These calculated values have been blurred a little, so none is exact.

For vacancy-mediated vanadium diffusion on the cobalt sublattice in hcp Co, the 3D migration barrier expected from approximate DFT-r2SCAN is about 1.2 eV.
For the metastable (1+/2+) CTL above the VBM of V_{O}-Sr_{Hf} in ferroelectric orthorhombic HfO2 (remark: the host may rearrange around Sr_Hf–v_O(+2)), approximate PBE0 yields 0.91 eV.
As for B on Si's site next to a vacancy of O in Si2N2O (Cmc21), the lowest total energy found for defects 3.34 Å apart minus that of the nearest pair in the +1 charge state with approximate DFT-r2SCAN comes out at about 2.94 eV.
Here the (0/1+) CTL above the VBM for Ni_{i}-Bi_{Si} in Si is given by approximate DFT-HSE06 as 1.62 eV.
The approximate DFT-HSE06 number for the (0/1+) CTL below the CBM of Nb on Hf's site next to S on O's site in monoclinic HfO2 (P21/c) (remark: a level of Nb_Hf–S_O may be missing) is 1.76 eV.
For V_{O}-Zr_{In} in c-In2O3, the lowest total energy found for defects 4.78 Å apart minus that of the nearest pair in the +3 charge state at the approximate DFT-r2SCAN level of theory is -0.3 eV.
Our approximate DFT-r2SCAN estimate of the (3+/4+) CTL above the VBM for As on N's site next to Ca on Ga's site in wurtzite GaN (P63mc) (remark: As_N–Ca_Ga(+4) can rearrange into a lower defect; As_N–Ca_Ga(+4) may not be converged; As_N–Ca_Ga can rearrange into a lower defect; the host may rearrange around As_N–Ca_Ga(+4)) is about -0.6 eV.
Note on the Er3Si5/Si(110) interface, with Se segregated at the interface (remark: this method failed its lab check; 4f levels left out): n-SBH with approximate r2SCAN with HSE06 band edges is about 0.2 eV.
Note on a MgRh2O4(110)/InGaAs2(100) [zincblende (110)] heterostructure: electron barrier from the substrate into the film with approximate r2SCAN+rVV10 with HSE06 band edges is 1.26 eV.
Going by approximate DFT-HSE06, the metastable (0/1+) CTL above the VBM for In on Hf's site next to Sr on Hf's site in monoclinic HfO2 (P21/c) (remark: the host may rearrange around In_Hf–Sr_Hf(0)) should be about -0.13 eV.
Turning to migration of the manganese interstitial in tetragonal SnO (q=+2, unpaired electrons: 5), the approximate DFT-r2SCAN upper bound to the energy barrier for migration in three dimensions amounts to 1.0 eV.
This section concerns AlP0.875Sb0.125/Ge0.875Sn0.125, (110) orientation, at the in-plane lattice constant of Ge (remark: this method failed a lab check: barrier for electrons), whose electron barrier from the first layer into the second layer in approximate HSE06 with spin–orbit coupling is about 0.00 eV.
Within approximate r2SCAN+rVV10 with HSE06 band edges, the hole barrier from the bottom layer into the top layer for a vertical BN/WSi2N4 heterostructure of monolayers (remark: this method failed a lab check: barrier for holes) comes to 1.15 eV.
Evaluating the E_rel of an interstitial in the In0.5Al0.5As interior vs. the main interface site for an interstitial copper atom at the interface of In0.5Al0.5As grown on (001)-oriented InP (1.43×10¹⁴ cm⁻²) with approximate DFT-r2SCAN gives about -0.01 eV.
With exchange and correlation described by approximate r2SCAN (Ansatz, unrelaxed), the impurity segregation energy from the bulk for the Se_Si defect coordinated to 2 Ti and 4 Si at site 1 in plane 1 of Si/a-Ti0.50Si0.50 junction sample 1 is about -0.93 eV.
For Sb in a void of the film (site 1, with 1 Ti, 4 Ge and 5 Si as neighbours) at a contact of amorphous Ti0.50(Si,Ge)0.50 on Si0.5Ge0.5, sample 14, we find the approximate HSE06 with spin–orbit coupling impurity segregation energy from the bulk to be about 1.6 eV.
